Estimates for ideal, clean interfaces

At the ML-r²SCAN+rVV10 level, a Ta5N6(10-10) [P6_3/mcm]/AlN(11-20) [P6_3mc] junction (remark: this method failed a lab check: work of separation) shows a separation work of 3.17 J m⁻².
According to ML-r²SCAN+rVV10, a PbS(100) [Fm-3m]/KTbS2(0001) [R-3m] junction has a separation work of 0.25 J m⁻².
According to ML-r²SCAN+rVV10, a Cs2O(0001) [R-3m]/GaSb(110) [F-43m] junction has a separation work of 0.28 J m⁻².
At the ML-r²SCAN+rVV10 level, an YB6(110) [Pm-3m]/TiSi(001) [Pnma] junction shows a separation work of 2.43 J m⁻².
At the ML-r²SCAN+rVV10 level, a ZnO2H2(001) [P2_12_12_1]/BeSiN2(010) [Pna2_1] junction shows a separation work of 2.56 J m⁻².
At the ML-r²SCAN+rVV10 level, a LaNi2(100) [Fd-3m]/GdAlO3(100) [Pnma] junction (remark: this method failed a lab check: work of separation) shows a separation work of 1.75 J m⁻².
At the ML-r²SCAN+rVV10 level, a MoO2(10-1) [P2_1/c]/Zn2PN3(100) [Cmc2_1] junction (remark: this method failed a lab check: work of separation) shows a separation work of 0.76 J m⁻².
At the ML-r²SCAN+rVV10 level, a LaS(100) [Fm-3m]/Pd2Si(11-21) [P-62m] junction shows a separation work of 1.84 J m⁻².
According to ML-r²SCAN+rVV10, P-3m1 TiSe2(0001) on C2/m CuAl(001) has a separation work of 1.18 J m⁻².
According to ML-r²SCAN+rVV10, P63/mmc Zn(0001) on P42/mnm CrO2(101) has a separation work of 1.76 J m⁻².
According to ML-r²SCAN+rVV10, an Y2C(10-14) [R-3m]/Nb(100) [Im-3m] junction has a separation work of 2.51 J m⁻².
At the ML-r²SCAN+rVV10 level, Ir(111) on a MgCO3(10−14) (calcite structure) substrate (remark: this method failed a lab check: a work of adhesion's change between two substrates) shows an ideal work of separation (W_sep) of 0.59 J m⁻².
According to ML-r²SCAN+rVV10, a ScB2(10-11) [P6/mmm]/CdF2(110) [Fm-3m] junction (remark: this method failed a lab check: work of separation) has a separation work of 2.08 J m⁻².
At the ML-r²SCAN+rVV10 level, a LiZn(111) [Fd-3m]/C(111) [Fd-3m] junction (remark: this method failed a lab check: work of separation) shows a separation work of 3.04 J m⁻².
According to ML-r²SCAN+rVV10, a Ta5Si3(110) [I4/mcm]/MgAg(110) [Pm-3m] junction has a separation work of 2.59 J m⁻².
According to ML-r²SCAN+rVV10, a Ni3Sn4(001) [C2/m]/Zn2SnO4(101) [Imma] [spinel (111)] junction (remark: this method failed a lab check: work of separation) has a separation work of 1.26 J m⁻².
At the ML-r²SCAN+rVV10 level, a Co2FeAl(110) [Fm-3m]/SrHg(111) [Pm-3m] junction shows a separation work of 1.99 J m⁻².
At the ML-r²SCAN+rVV10 level, a HfB2(10-11) [P6/mmm]/YPt3(100) [Pm-3m] junction shows a separation work of 4.7 J m⁻².
According to ML-r²SCAN+rVV10, a Sc2C(0001) [P-3m1]/SrAu2O4(112) [I4_1/a] junction (remark: this method failed a lab check: work of separation) has a separation work of 6.44 J m⁻².
At the ML-r²SCAN+rVV10 level, a Fe(110) [Im-3m]/W(110) [Im-3m] junction shows a separation work of 5.38 J m⁻².
At the ML-r²SCAN+rVV10 level, a WB2(0001) [P6_3/mmc]/TaSi2(0001) [P6_422] junction shows a separation work of 5.42 J m⁻².
According to ML-r²SCAN+rVV10, a Cs2Se3(110) [Cmc2_1]/RbYS2(0001) [R-3m] junction has a separation work of 0.39 J m⁻².
According to ML-r²SCAN+rVV10, a MgGeP2(001) [I-42d]/Ba2BiSbO6(11-20) [R-3] junction has a separation work of 1.12 J m⁻².
At the ML-r²SCAN+rVV10 level, Pm-3m HfRu(110) on I41/amd TiO2(101) (remark: this method failed a lab check: work of separation) shows a separation work of 2.15 J m⁻².
At the ML-r²SCAN+rVV10 level, Pnnm In4Se3(010) on Pnma LaYO3(001) shows a separation work of 0.59 J m⁻².
At the ML-r²SCAN+rVV10 level, a Ca3GeO(110) [Imma]/AgScSe2(0001) [P-3m1] junction shows a separation work of 2.05 J m⁻².
According to ML-r²SCAN+rVV10, a Cu3Sn(100) [Pmmn]/Sb(0001) [R-3m] junction has a separation work of 0.93 J m⁻².
According to ML-r²SCAN+rVV10, Pm-3m HoTl(111) on P4/mmm TaRu(101) has a separation work of 2.99 J m⁻².
According to ML-r²SCAN+rVV10, an AgAlS2(101) [I-42d]/AlGaAs2(001) [P-4m2] [zincblende (100)] junction has a separation work of 0.92 J m⁻².
At the ML-r²SCAN+rVV10 level, a Cu2SnTe3(101) [Imm2]/Ga(001) [Cmce] junction shows a separation work of 0.97 J m⁻².
According to ML-r²SCAN+rVV10, a Ti2O3(11-20) [R-3c]/NbSe2(0001) [P6_3/mmc] junction has a separation work of 0.8 J m⁻².
According to ML-r²SCAN+rVV10, Pm-3m FeRh(110) on P63/mcm Sc5Ge3(10-10) has a separation work of 3.2 J m⁻².